Neural-network predictions for known or invented materials

Calculations on Ti3Te4Se2 (space group C2/m) with ML-r2SCAN+D4 yield an E_form of -0.98 eV per atom.

With ML-r2SCAN, we obtain for a dilute Ga solute in palladium (space group Fm-3m) a dissolution energy from the elemental solute of -2.02 eV.

With ML-HSE06, we obtain for substitutional Br on the S site in FeNiS4 (space group P2_1/c) (remark: further charges may be stable) a trap level Et − Ev (0/-) of 1.40 eV.

Calculations on amorphous Ge12S57Ta31 with ML-r2SCAN+rVV10 (remark: a learned potential made the glass) yield a per-atom formation energy of -0.80 eV per atom.

Calculations on amorphous B57Si38La5 oxide with ML-r2SCAN+rVV10 (remark: a learned potential made the glass) yield a material density of 2.27 g/cc.

With ML-r2SCAN, we obtain for VZn4Li3S8 (space group P-1) a bulk modulus B0 of 44.8 GPa.

With ML-r2SCAN, we obtain for HfSrTeO6 (space group P-31c) a predicted VBM–CBM gap of 3.75 eV.

With an ML model of a learned potential, we obtain for non-crystalline arsenic-antimony-tellurium-selenium (39 at.% As, 7 at.% Sb, 12 at.% Te and 42 at.% Se) a mass density ρm of 4.63 g/cc.

Calculations on AuSn4(001) deposited on SiO2(101) (P4_12_12) with ML-r2SCAN+rVV10 with HSE06 band edges (remark: this method failed a lab check) yield an n-type Schottky barrier height of 3.25 eV.

Calculations on Al7Ag8SbTe8S8 (space group P1) with ML-HSEsol yield an E_form of -0.57 eV per atom.

Calculations on PdCu3(111) grown on Pd4S(001) with ML-r2SCAN+rVV10 (remark: this method failed a lab check) yield an interfacial work of separation of 3.37 J/m^2.

With an ML model of the study of adsorption in HSE06 (starting from r2SCAN's structures), we obtain for the (100) surface of Sr3Pd2Sn3 (space group Pmmn) a HSE06 adsorption energy of CO of -0.92 eV.